EuH12PbBr2N4Cl2 (space group C2/m) by ML-r²SCAN shifted to the HSE06 gap + SOC => threshold energy for direct absorption of 1 per micrometer 2.18 eV